Machine-learning estimates for real and hypothetical materials

We ran ML-r2SCAN on BiPd(CO3)2 (space group P-1) and found that its estimated energy gap including spin-orbit interaction is 0.8 eV.